Task: estimate the ML-r²SCAN+rVV10 with HSE06 band edges result for Pnma GeSe(100) on I-42d CuGaS2(101).
Answer: valence offset (film less substrate) 0.44 eV